Output of a DFT surrogate for possibly hypothetical materials (not simulated directly)

## AmSb7O7F9 (P21/c)
ML-r2SCAN results
electronic dielectric constant: 3.69

## single-layer SnO in contact with Al (110)
ML-r2SCAN+rVV10 results
unrelaxed W_sep: 0.63 J m-2

## lutetium fluoride LuF₃ (No. 167), absolute temperature 300 K
ML-r2SCAN results
monoisotopic lattice thermal conductivity: 3.20 W/m·K

## Sc2Ga2Te3S (R-3m)
ML-r2SCAN results
shear elastic modulus: 23.7 GPa